Machine-learning estimates, not calculations

1. hafnium(IV) oxide (Pca21), nearest-neighbor Si_O–V_O pair: surrogate HSE06 binding energy Eb for Si_O′′ + V_O^{••} → (Si_O-V_O)^{×} (positive if bound) 2.45 eV
2. 4H-carborundum, nearest-neighbor Bi_C–Sn_Si pair: surrogate HSE06 (remark: shallow levels aren't counted) Ec − ε(−/+) 0.64 eV
3. rutile SnO2 (P42/mnm), Mo on Sn's site next to interstitial vanadium (V, which isn't a vacancy): ML-HSE06 binding energy Eb for Mo_Sn^{×} + vanadium_i^{×} → (Mo_Sn-vanadium_i)^{×} (positive if bound) 0.94 eV
4. zincblende zinc monoselenide (F-43m), Zn-vacancy-assisted migration of Zn-site Sn, neutral charge state: surrogate HSE06 migration barrier 1.66 eV